Estimates for ideal, clean interfaces

| Formula | Functional | Remark | Work of separation [J/m²] |
|---|---|---|---|
| film of VB<sub>2</sub>(10-11) [P6/mmm] on BaS(100) [Fm-3m] | ML-r2SCAN+rVV10 | this method failed a lab check: work of separation | 0.7 |
| film of LiPd(0001) [P-6m2] on In(110) [I4/mmm] | ML-r2SCAN+rVV10 | - | 2.28 |
| film of NbN(100) [Fm-3m] on IrO<sub>2</sub>(110) [P4<sub>2</sub>/mnm] | ML-r2SCAN+rVV10 | - | 3.55 |
| film of Ti<sub>3</sub>O(10-10) [P-31c] on PtTe(0001) [R-3m] | ML-r2SCAN+rVV10 | - | 2.31 |
| film of ZrPtGe(001) [Pnma] on HfN(100) [Fm-3m] | ML-r2SCAN+rVV10 | - | 2.71 |
| film of NiB(111) [Cmcm] on RbLuSe<sub>2</sub>(10-14) [R-3m] | ML-r2SCAN+rVV10 | this method failed a lab check: work of separation | 0.68 |
| Cmcm LaRh(010) on Pnma LaScO3(100) | ML-r2SCAN+rVV10 | this method failed a lab check: work of separation | 1.06 |
| film of ZrN(100) [Fm-3m] on Na<sub>2</sub>HgO<sub>2</sub>(001) [I4/mmm] | ML-r2SCAN+rVV10 | this method failed a lab check: work of separation | 2.89 |
| film of ZrTe<sub>3</sub>(001) [P2<sub>1</sub>/m] on Cu<sub>2</sub>CdSnS<sub>4</sub>(001) [I-42m] | ML-r2SCAN+rVV10 | this method failed a lab check: work of separation | 0.37 |
| film of NiSi<sub>3</sub>P<sub>4</sub>(100) [I-42m] on ZnGa<sub>2</sub>S<sub>4</sub>(100) [I-4] | ML-r2SCAN+rVV10 | - | 1.01 |
| film of Sr(10-11) [P6<sub>3</sub>/mmc] on GdNbO<sub>4</sub>(22-1) [C2/c] | ML-r2SCAN+rVV10 | this method failed a lab check: work of separation | 1.61 |
| R-3m RbHoS2(10-14) on P63/mmc AgAlO2(10-10) | ML-r2SCAN+rVV10 | - | 0.71 |
| film of WS<sub>2</sub>(0001) [P6<sub>3</sub>/mmc] on CaMg<sub>2</sub>As<sub>2</sub>(10-11) [P-3m1] | ML-r2SCAN+rVV10 | - | 0.37 |
| La(001)/rhenium diboride-type ReB<sub>2</sub>(11−20) stack | ML-r2SCAN+rVV10 | this method has passed no lab check, and failed one on pairs that react | 3.5 |
| film of ZnWO<sub>4</sub>(010) [P2/c] on LaVO<sub>4</sub>(010) [P2<sub>1</sub>/c] | ML-r2SCAN+rVV10 | - | 0.6 |
| film of ThIr<sub>5</sub>(0001) [P6/mmm] on Ta<sub>3</sub>AlC<sub>2</sub>(0001) [P6<sub>3</sub>/mmc] | ML-r2SCAN+rVV10 | - | 6.65 |